Machine-learning estimates, not calculations

Compound, Method, Remark, Work of separation [J/m²]
film of HfB12(110) on RuAl(110), surrogate r2SCAN+rVV10, -, 5.23
Na(110)/IrO2(101) interface, surrogate r2SCAN+rVV10, "this method has passed no lab check, and failed one on pairs that react", 2.24
film of MoP2(010) on TiS3(10-1), surrogate r2SCAN+rVV10, this method failed a lab check: work of separation, 0.45
film of rock-salt NbN(100) on BaNb4O6(001), surrogate r2SCAN+rVV10, -, 1.28
film of NbTe4(100) on SnSe2(0001), surrogate r2SCAN+rVV10, this method failed a lab check: work of separation, 0.27
film of ZnSe(110) on Pb2O3(100), surrogate r2SCAN+rVV10, -, 0.81
film of FeNi3(100) on NaYS2(10-14), surrogate r2SCAN+rVV10, this method failed a lab check: work of separation, 1.53
film of K(110) on FeRh(110), surrogate r2SCAN+rVV10, -, 1.1
film of Ba2ZrS4(001) on CaHCl(001), surrogate r2SCAN+rVV10, -, 0.24
film of MgTe2(100) on AgScO2(01-12), surrogate r2SCAN+rVV10, -, 0.57
film of LaRh2(111) on BeO(0001)A, surrogate r2SCAN+rVV10, this method failed a lab check: work of separation, 2.09
film of YbIn(110) on TaIr3(100), surrogate r2SCAN+rVV10, -, 3.85
Ba(110)/KCl(110) interface, surrogate r2SCAN+rVV10, this method failed a lab check: a work of adhesion's change between two substrates, 0.41
film of PdTe(10-10) on CuMnAs(001), surrogate r2SCAN+rVV10, -, 1.83
I-4 Ni3P(100) on P4/nmm LaCuOS(001), surrogate r2SCAN+rVV10, this method failed a lab check: work of separation, 2.2
film of RuAl(100) on MnIr(110), surrogate r2SCAN+rVV10, -, 5.35
film of t-HfO2(101) on RbLaO2(0001), surrogate r2SCAN+rVV10, -, 0.32
film of Li2PdO2(001) on GaP(110), surrogate r2SCAN+rVV10, -, 0.57
film of TaB2(0001) on IrO2(101), surrogate r2SCAN+rVV10, -, 5.73
Ru(0001)/VB(101) interface, surrogate r2SCAN+rVV10, "this method has passed no lab check, and failed one on pairs that react", 4.8
film of MgIn2S4(100) on BaMoO4(112), surrogate r2SCAN+rVV10, -, 0.62
film of Nb3Al2C(100) on TiSe(10-10), surrogate r2SCAN+rVV10, -, 2.45
film of Cu2SnTe3(101) on CaCd2P2(0001), surrogate r2SCAN+rVV10, this method failed a lab check: work of separation, 0.84
film of Nb3Se4(10-10) on LiTl(100), surrogate r2SCAN+rVV10, -, 1.31